Estimated by a model fitted to DFT

Compound, Space group, System, Theory, Remark, Result
diamond (carbon), -, iron–copper defect pair (Fe_C–Cu_i), ML-HSE06, -, "binding energy of the complex (Fermi level in the middle of the gap, positive if bound) 1.8 eV"
HfO2, Pca21, Sn on Hf's site next to interstitial Ni, ML-estimated HSE06, -, "binding energy of the complex (Fermi level at the conduction band minimum, positive if bound) 0.31 eV"
rutile germanium oxide, -, fluorine–strontium defect pair (FO–SrGe), estimated HSE06, shallow levels aren't counted, E(−/0) - E_VBM 1.12 eV
monoclinic gallia, -, aluminum–fluorine defect pair (Al_Ga–F_i), ML-estimated HSE06, -, "binding energy of the complex (neutral pair from neutral constituents, positive if bound) 0.12 eV"
sapphire (aluminium oxide), -, niobium–antimony defect pair (NbAl–SbAl), estimated HSE06, shallow levels aren't counted, E(3+/4+) - E_VBM 2.83 eV
bixbyite indium sesquioxide, -, manganese–nitrogen defect pair (Mn_i–N_i), surrogate HSE06, -, "binding energy of the complex (Fermi level at the conduction band minimum, positive if bound) 1.42 eV"
Y3Al5O12, Ia-3d, "Ta migration by the interstitial mechanism, garnet, charge +5", ML-estimated r2SCAN, -, migration barrier 1.82 eV
HfSiO4, I41/amd, vacancy of Hf next to interstitial Ni, ML-predicted HSE06, shallow levels aren't counted, E(3−/2−) - E_VBM 3.66 eV
aluminium nitride, P63mc, "migration of the Si_N–V_N pair, wurtzite, charge state +2", ML-estimated r2SCAN, -, migration barrier 3.83 eV
low quartz (silicon dioxide), -, gallium–zirconium defect pair (GaO–ZrSi), ML-predicted HSE06, shallow levels aren't counted, E_CBM - E(2+/3+) 5.97 eV
stannic oxide, P42/mnm, "Fe_i migration, rutile, charge state +3", ML-estimated r2SCAN, -, migration barrier 0.58 eV
calcium difluoride, Fm-3m, silicon–nickel defect pair (Si_F–Ni_i), estimated HSE06, shallow levels aren't counted, E(0/+) - E_VBM 4.84 eV
zinc blende Si0.5Ge0.5, F-43m, "tin–zinc defect pair (SnSi–ZnSi), long-range-ordered alloy", ML-estimated HSE06, shallow levels aren't counted, E_CBM - E(2−/−) 0.69 eV
diamond-cubic germanium, Fd-3m, rhenium–oxygen defect pair (Re_Ge–O_i), ML-HSE06, shallow levels aren't counted, E(2+/3+) - E_VBM 0.12 eV
MgO, Fm-3m, Te on O's site next to interstitial Co, estimated HSE06, -, "binding energy of the complex (Te_O²⁺ + Co_i³⁺ -> (Te_O-Co_i)⁵⁺, positive if bound) -1.17 eV"
h-BN, P63/mmc, Mo on B's site next to a vacancy of N, estimated HSE06, shallow levels aren't counted, E(+/2+) - E_VBM 1.34 eV
sphalerite-type cadmium(II) telluride, -, arsenic–yttrium defect pair (AsCd–YCd), estimated HSE06, -, "binding energy of the complex (As_Cd⁺ + Y_Cd⁺ -> (As_Cd-Y_Cd)²⁺, positive if bound) -0.06 eV"
ordered Hf0.5Zr0.5O2, Pc, "tungsten–vacancy defect pair (WHf–VO), long-range-ordered alloy", ML-HSE06, -, "binding energy of the complex (W_Hf⁺ + V_O²⁺ -> (W_Hf-V_O)³⁺, positive if bound) 0.13 eV"
aluminium arsenide, F-43m, "Nb_i migration, zinc-blende, charge state +3", surrogate HSE06, -, migration barrier 1.76 eV
ZrO2, P42/nmc, "Pd migration by the interstitial mechanism, tetragonal, charge 0", estimated HSE06, -, migration barrier 1.23 eV
cubic gallium(III) arsenide, -, germanium–carbon defect pair (Ge_Ga–C_i), ML-HSE06, -, "binding energy of the complex (Ge_Ga⁺ + C_i⁻ -> (Ge_Ga-C_i)⁰, positive if bound) 0.59 eV"
wurtzite ZnO, P63mc, Cu on Zn's site next to Sc on Zn's site, ML-predicted HSE06, shallow levels aren't counted, E(0/+) - E_VBM 2.23 eV
4H-carborundum, -, silicon–potassium defect pair (Si_C–K_i), ML-HSE06, -, "binding energy of the complex (Si_C⁺ + K_i⁺ -> (Si_C-K_i)²⁺, positive if bound) -0.03 eV"
2H-MoS2, P63/mmc, vacancy of S next to interstitial Mn, surrogate HSE06, -, "binding energy of the complex (V_S⁻ + Mn_i²⁺ -> (V_S-Mn_i)⁺, positive if bound) 2.38 eV"